Surrogate-model predictions

According to surrogate r²SCAN+rVV10, Pm-3m PrCd(100) on P6222 NbGe2(10-11) has a work of separation W_sep of 2.9 J m-2. At the surrogate r²SCAN+rVV10 level, Fd-3m YPt2(111) on top of P6_3/mmc NbSe2(0001) shows a work of separation W_sep of 2.1 J m-2. According to surrogate r²SCAN+rVV10, P2_1/m HfSe3(001) on top of P4_2/mnm MgF2(110) has a work of separation W_sep of 0.2 J m-2. At the surrogate r²SCAN+rVV10 level, I4/mmm Gd2BiO2(103) on top of Im-3m V(100) shows a work of separation W_sep of 2.6 J m-2. According to surrogate r²SCAN+rVV10, Im-3m Ta(100) on top of I-42d AgGaTe2(103) (remark: this method failed a lab check: work of separation) has a work of separation W_sep of 2.7 J m-2. At the surrogate r²SCAN+rVV10 level, Pm-3n Mo3Si(100) on top of P2_1 HfZrO4(001) [ferroelectric hafnia (100)] (remark: this method failed a lab check: work of separation) shows a work of separation W_sep of 2.1 J m-2. At the surrogate r²SCAN+rVV10 level, Fm-3m Ba2MgWO6(110) on top of Pna2_1 BiInO3(010) shows a work of separation W_sep of 1.2 J m-2. At the surrogate r²SCAN+rVV10 level, P4_2/mnm IrO2(110) on top of Fm-3m Cu(110) shows a work of separation W_sep of 2.4 J m-2.